Estimates, from a fitted model

ML-estimated band gap [eV]:
RbSmSnSe4: 1.89
I$_5$K$_3$O$_{18}$Zr$_2$: 4.16
F-43m Al0.85Ga0.15As0.1Sb0.9: 1.41
C$_4$N$_4$NiO: 4.11
Li$_{2.4}$Rb$_{0.6}$NbO$_4$: 5.10
Rb0.79Bi1.21O3: 1.43
Ge$_{0.1116}$Zr$_{1.7484}$CuS$_4$: 1.23
ZnBi$_{1.98}$La$_{0.02}$O$_6$: 1.69